At the ML-r²SCAN with HSE06's shift level, amorphous Hf49Mo26Si25 oxide (remark: a learned potential made the glass; this method failed a lab check) shows an estimated Tauc gap of 4.12 eV.
According to ML-r²SCAN with HSE06's shift, amorphous 57B₂O₃–21Ga₂O₃–22Y₂O₃ (mol%) (remark: a learned potential made the glass; this method failed a lab check) has an estimated Tauc gap of 5.98 eV.